Machine-learning estimates, not calculations

| compound | method | remark | ideal work of separation [J m⁻²] |
|---|---|---|---|
| cobalt aluminide (110) on dititanium nitride (110) (anti-rutile type) | surrogate r2SCAN+rVV10 | this method has passed no lab check, and failed one on pairs that react | 3.2 |
| Cmcm hafnium digermanide (001) on top of I4/mmm terbium oxytelluride (102) | surrogate r2SCAN+rVV10 | this method failed a lab check: work of separation | 1.28 |
| Fm-3m praseodymium dihydride (110) on top of P213 rhodium silicide (110) | surrogate r2SCAN+rVV10 | - | 1.97 |
| cadmium (0001) on thorium dioxide (111) (fluorite type) | surrogate r2SCAN+rVV10 | this method failed a lab check: a work of adhesion's change between two substrates | 0.48 |
| I4/mcm titanium diantimonide (110) on top of Pm-3m LaPb3 (110) | surrogate r2SCAN+rVV10 | - | 1.58 |
| P63/mmc vanadium phosphide (10-10) on top of P-3m1 magnesium chloride (0001) | surrogate r2SCAN+rVV10 | this method failed a lab check: work of separation | 0.2 |
| Pcca BiGaO3 (001) on top of Pbca hafnium oxide (010) | surrogate r2SCAN+rVV10 | - | 2.17 |
| Fm-3m actinium (100) on top of P63/mmc vanadium aluminum carbide (0001) | surrogate r2SCAN+rVV10 | - | 2.56 |